Machine-learning estimates, not calculations

P63/mmc Ti2InN(0001) on Pm-3m PdCu3(100) | ML-predicted r²SCAN+rVV10 | ideal work of separation (W<sub>sep</sub>): 4.76 J/m²
Ibam Ba2ZnSb2(010) on P63mc CdS(11-20) | ML-predicted r²SCAN+rVV10 | ideal work of separation (W<sub>sep</sub>): 0.93 J/m²
Ni<sub>2</sub>B(110) on a Nb(110) substrate | ML-predicted r²SCAN+rVV10 | ideal work of separation (W<sub>sep</sub>): 4.58 J/m²
P63/mcm Sc5Si3(10-10) on Fm-3m Au(111) | ML-predicted r²SCAN+rVV10 | ideal work of separation (W<sub>sep</sub>): 3.48 J/m²
WSi<sub>2</sub>(110) on a Ru<sub>2</sub>Si(001) substrate | ML-predicted r²SCAN+rVV10 | ideal work of separation (W<sub>sep</sub>): 4.13 J/m²
P42/mmc PtS(101) on F-43m GaN(110) | ML-predicted r²SCAN+rVV10 | ideal work of separation (W<sub>sep</sub>): 1 J/m²
Fm-3m AgBr(100) on Pnma SrHfO3(010) | ML-predicted r²SCAN+rVV10 | ideal work of separation (W<sub>sep</sub>): 1.05 J/m²
interface between Ti(0001) and Ta<sub>2</sub>C(01−12) | ML-predicted r²SCAN+rVV10 (remark: this method has passed no lab check, and failed one on pairs that react) | separation work: 4.39 J/m²
Cu<sub>3</sub>Sn(001) on a Fe(110) substrate | ML-predicted r²SCAN+rVV10 | ideal work of separation (W<sub>sep</sub>): 3.12 J/m²
BaPd(010) on an Ag<sub>3</sub>Sn(100) substrate | ML-predicted r²SCAN+rVV10 | ideal work of separation (W<sub>sep</sub>): 1.16 J/m²
ThNi<sub>2</sub>(10-10) on a Ba<sub>3</sub>SnO(110) substrate | ML-predicted r²SCAN+rVV10 | ideal work of separation (W<sub>sep</sub>): 1.55 J/m²
hexagonal Co(0001) on a NbAs<sub>2</sub>(10-1) substrate | ML-predicted r²SCAN+rVV10 | ideal work of separation (W<sub>sep</sub>): 2.6 J/m²
CoGa(110) on an α-W(111) substrate | ML-predicted r²SCAN+rVV10 | ideal work of separation (W<sub>sep</sub>): 4.08 J/m²
HoS(100) on a Sb<sub>2</sub>Se<sub>3</sub>(100) substrate | ML-predicted r²SCAN+rVV10 (remark: this method failed a lab check: work of separation) | ideal work of separation (W<sub>sep</sub>): 0.94 J/m²
Au(111) on V-ended V3Si(111) (A15 structure) | ML-predicted r²SCAN+rVV10 (remark: this method has passed no lab check, and failed one on pairs that react) | separation work: 3.42 J/m²
Rh(110) on a Cu<sub>2</sub>GeSe<sub>3</sub>(010) substrate | ML-predicted r²SCAN+rVV10 (remark: this method failed a lab check: work of separation) | ideal work of separation (W<sub>sep</sub>): 2.96 J/m²